Approximate values: calculated results with some random noise added.

Result for the V<sub>Ga</sub>–Be<sub>Ga</sub> center in monoclinic Ga<sub>2</sub>O<sub>3</sub> (remark: Be_Ga–v_Ga(-4) may not be converged; Be_Ga–v_Ga can rearrange into a lower defect; v_Ga can rearrange into a lower defect), approximate r²SCAN level, association energy (Be<sub>Ga</sub><sup>-1</sup> + V<sub>Ga</sub><sup>-3</sup> ⇌ (Be<sub>Ga</sub>-V<sub>Ga</sub>)<sup>-4</sup>, positive = bound): about -0.97 eV.
In the case of the N<sub>O</sub>–Ga<sub>In</sub> center in cubic In<sub>2</sub>O<sub>3</sub>, the association energy (Ga<sub>In</sub><sup>0</sup> + N<sub>O</sub><sup>+2</sup> ⇌ (Ga<sub>In</sub>-N<sub>O</sub>)<sup>+2</sup>, positive = bound) from approximate PBE0 is about 1.04 eV.
As for the Ga<sub>Mg</sub>–B<sub>Mg</sub> center in MgO (remark: B_Mg–Ga_Mg(-3) has rearranged away from the named sites; the host may rearrange around B_Mg–Ga_Mg(-3); some electrons of B_Mg–Ga_Mg(-3) may be the host's own; some electrons of B_Mg(-2) may be the host's own), the association energy (B<sub>Mg</sub><sup>-2</sup> + Ga<sub>Mg</sub><sup>-1</sup> ⇌ (B<sub>Mg</sub>-Ga<sub>Mg</sub>)<sup>-3</sup>, positive = bound) with approximate PBE0 comes out at 1.76 eV.
The approximate HSE prediction for the association energy (Zn<sub>Ga</sub><sup>-1</sup> + V<sub>As</sub><sup>+1</sup> ⇌ (Zn<sub>Ga</sub>-V<sub>As</sub>)<sup>0</sup>, positive = bound) of the V<sub>As</sub>–Zn<sub>Ga</sub> center in GaAs (remark: v_As can rearrange into a lower defect) is about 0.8 eV.
